Machine-learning estimates for materials that may not exist:

We ran ML-r2SCAN meta-GGA on the neutral oxygen vacancy (V(O)) in NaLi3O4 (Pmmm, No. 47) (O-rich conditions) and found that its defect formation energy is 0.5 eV.